Estimates for ideal, clean interfaces

Compound & Theory & Remark & Result \\
\hline
CsCl-type NdZn(111)/cubic indium antimonide (111)B interface & estimated r2SCAN+rVV10 & this method failed a lab check: work of separation & ideal work of separation (W_sep) 2.03 J m⁻² \\
Fm-3m Rh(100) on Fdd2 Sr3As4(110) & estimated r2SCAN+rVV10 & this method failed a lab check: work of separation & ideal work of separation (W_sep) 2.66 J m⁻² \\
scheelite-structured lead tungstate (001) covered by nickel monoaluminide (110) & estimated r2SCAN+rVV10 & this method failed a lab check: a work of adhesion's change between two substrates & separation work 0.72 J m⁻² \\
trigonal germanium dioxide (10-11)/tetragonal Ba4As2O(001) interface & estimated r2SCAN+rVV10 & - & ideal work of separation (W_sep) 1.47 J m⁻² \\
hexagonal iron monostannide (10-10)/NaCl-type neodymium monotelluride (100) interface & estimated r2SCAN+rVV10 & - & ideal work of separation (W_sep) 1.54 J m⁻² \\
hexagonal Mn5Ge3(10-10)/orthorhombic antiperovskite Sr3SiO(100) interface & estimated r2SCAN+rVV10 & this method failed a lab check: work of separation & ideal work of separation (W_sep) 1.31 J m⁻² \\
α-W(110)/monoclinic zinc metasilicate (110) interface & estimated r2SCAN+rVV10 & this method failed a lab check: work of separation & ideal work of separation (W_sep) 1.98 J m⁻² \\
rock-salt protactinium nitride (100)/cubic aluminum arsenide (100) interface & estimated r2SCAN+rVV10 & this method failed a lab check: work of separation & ideal work of separation (W_sep) 1.79 J m⁻² \\
cubic boron nitride (100)/rhombohedral KLaO2(10-14) interface & estimated r2SCAN+rVV10 & - & ideal work of separation (W_sep) 3.34 J m⁻² \\
β-Ta2N(0001)/cubic MgAu(111) interface & estimated r2SCAN+rVV10 & - & ideal work of separation (W_sep) 3.21 J m⁻² \\
monoclinic niobium ditelluride (20-1)/δ-Ni2Si(001) interface & estimated r2SCAN+rVV10 & - & ideal work of separation (W_sep) 1.28 J m⁻² \\
Cmcm ZrSi2(010) on F-43m AlSb(110) & estimated r2SCAN+rVV10 & this method failed a lab check: work of separation & ideal work of separation (W_sep) 1.8 J m⁻² \\
R-3m MgCN2(01-12) on P42/mbc SeO2(100) & estimated r2SCAN+rVV10 & - & ideal work of separation (W_sep) 0.52 J m⁻² \\
trigonal SrMg2As2(10-11)/hexagonal SrAgP(10-10) interface & estimated r2SCAN+rVV10 & - & ideal work of separation (W_sep) 0.82 J m⁻² \\
hexagonal titanium(0001)/cubic zinc ferrite (111) interface & estimated r2SCAN+rVV10 & this method failed a lab check: work of separation & ideal work of separation (W_sep) 4.3 J m⁻² \\
Immm V3B4(001) on Im-3m V(111) & estimated r2SCAN+rVV10 & - & ideal work of separation (W_sep) 5.89 J m⁻² \\